Estimates, from a fitted model

For each compound: ML-estimated elastic constant C44 [GPa]; ML-estimated bulk modulus [GPa]
La2Al2SiNi2O10 is 73 150
Lu2Se3 is 30 55
TiTeMo is 34 72
Ag3Cl21Cs6GaTb3 is 8 25
Mo3Sb5.12Te1.88 is 76 110
Ag0.7Cd0.3 is 34 80
cubic B2GaMn (Fm-3m) is 110 170
TeO2.91S0.09 is 31 52
In5.95Ga0.05TeO12 is 75 180
MgH1.92F0.08 is 30 55